Predictions of a model fitted to DFT (not calculations).

Within ML-DFT-r2SCAN, the neutral N vacancy in VSr2Ba2N4 (space group C222, #21) (N-rich) is found to have a formation enthalpy of 3.1 eV.

Within ML-DFT-r2SCAN, the neutral Co vacancy in Ni3CoGe4 (space group P2_1/m, #11) (Co-rich) is found to have a formation enthalpy of 1.1 eV.

Within ML-r2SCAN+rVV10, the neutral S vacancy in LaBa4AsS4 (space group I4/m, #87) (S-rich) is found to have a formation enthalpy of 5.0 eV.

Within ML-r2SCAN+rVV10, the neutral Sc vacancy in InSc7Y8Se21S3 (space group P2/c, #13) (Sc-rich) is found to have a formation enthalpy of 7.4 eV.

Within ML-DFT-r2SCAN, the neutral Ca vacancy in Ca6Sb3P (space group P2_1/c, #14) (Ca-rich) is found to have a formation enthalpy of 3.5 eV.

Within ML-DFT-r2SCAN, the neutral O vacancy in Mn3Fe3O8 (space group C2/m, #12) (O-rich) is found to have a formation enthalpy of 4.0 eV.

A neutral Al vacancy in Mg2ZrAl (space group P4/mmm) (Al-rich) was studied in ML-DFT-r2SCAN, where its formation enthalpy equals 2.4 eV.

Within ML-DFT-r2SCAN, a neutral S vacancy in Cs2MgP2S6 (space group P21/c) (S-rich) is found to have a formation enthalpy of 1.3 eV.

The neutral Br vacancy in Bi3Ag3Tl2Rb4Br18 (space group Fm-3m, #225) (Br-rich) was studied in ML-r2SCAN+rVV10, where its formation enthalpy equals 2.3 eV.

Within ML-DFT-r2SCAN, a neutral C vacancy in Y3Nb4C5 (space group P-1) (C-rich) is found to have a formation enthalpy of 2.1 eV.

A neutral Al vacancy in Al2SbP (space group P-4m2) (Al-rich) was studied in ML-r2SCAN+rVV10, where its formation enthalpy equals 3.3 eV.

Within ML-DFT-r2SCAN, the neutral B vacancy in TcInNbB (space group Cmcm, #63) (B-rich) is found to have a formation enthalpy of 2.1 eV.